Surrogate-model predictions for materials that may not exist.

At the ML-DFT (r2SCAN) level, ZnFeRu2 (Fm-3m) shows an interband ε2 (0.75 eV) of 64.

According to ML-DFT (r2SCAN), the (100) surface of Sr4TeO7 (F-43m) has an estimated gap at face of 2.47 eV.

At the ML-r2SCAN+rVV10 level, RuTh3Br4 (I4/m) shows a largest atomic moment of 0.119 μB.

At the ML-r2SCAN shifted to the HSE06 gap level, K3TlGa3B12S12Au (P6_322) shows a birefringence at long wavelengths of 0.031.

According to ML-DFT (r2SCAN), antimonous sulfate (Sb2(SO4)3) (P2_1/c) has a minimum lattice thermal conductivity of 0.793 W/(m K).

At the ML-DFT (r2SCAN) level, Au2FeCa8 (C2/m) shows a Poisson ratio of 0.316.

According to ML-r2SCAN with spin–orbit coupling, ScLaKCsSb2 (C2/m) has a valence spin splitting of 0.01 meV.

According to ML-DFT (r2SCAN), Cr3MnAg3Se8 (R-3m) has an elastic constant (C13) of 47 GPa.

According to ML-DFT (r2SCAN), NiMgCa (Pnma) has a plasmonic quality −ε1/ε2 at 633 nm of 0.57.

According to ML-DFT (r2SCAN), Au9Pd14Co7Sc6Zr3 (P31m) has a lowest plasma frequency of 2.13 eV.

At the ML-DFT (r2SCAN) level, Sn2RuSr (Cmcm) shows an elastic constant (C33) of 106 GPa.

According to ML-r2SCAN+U, NiBi2SbO8 (P3_221) has a Debye temperature of 407 K.